Rough figures, taken from calculations and perturbed at random.

Question: For a hexagonal Si3N4(10-10)/cubic LiBr(100) junction, what is the conduction offset (film less substrate) in approximate r2SCAN+rVV10 with HSE06 band edges? Answer: about 0.97 eV.
The conduction offset (film less substrate) for a palmierite-type Ba3V2O8(0001)/hexagonal Al5C3N(0001) junction, according to approximate r2SCAN+rVV10 with HSE06 band edges, is about -0.08 eV.
Method: approximate r2SCAN+rVV10 with HSE06 band edges; property: conduction offset (film less substrate); structure: a tetragonal LaOBr(001)/tetragonal Ca2ZnN2(001) junction; value: 0.0 eV.
Going by approximate r2SCAN+rVV10 with HSE06 band edges, the conduction offset (film less substrate) for a tetragonal Si3Ge(112) [diamond structure (110)]/cubic CdSe(110) junction should be about 1.25 eV.
Evaluating the conduction offset (film less substrate) for a tetragonal CaO2(001)/antifluorite Mg2Si(111) junction with approximate r2SCAN+rVV10 with HSE06 band edges gives about 1.27 eV.
Result for an orthorhombic NdGaO3(100)/cubic AlP(110) junction (remark: 4f levels left out), approximate r2SCAN+rVV10 with HSE06 band edges level, conduction offset (film less substrate): about -0.13 eV.
Within the approximate r2SCAN+rVV10 with HSE06 band edges approximation, the conduction offset (film less substrate) for a cubic C(100)/tetragonal AgAuF4(100) junction takes the value about 3.02 eV.
For an orthorhombic PtGeSe(010)/cubic SrO(100) junction, we find the approximate r2SCAN+rVV10 with HSE06 band edges conduction offset (film less substrate) to be about -3.83 eV.
The predicted conduction offset (film less substrate) for R-3m Bi2Se3(0001) on I41/a HfGeO4(001), using approximate r2SCAN+rVV10 with HSE06 band edges, is -3.1 eV.
Based on approximate r2SCAN+rVV10 with HSE06 band edges, the conduction offset (film less substrate) for a tetragonal SrAu2O4(110)/cubic ZnSe(110) junction is estimated at 0.44 eV.
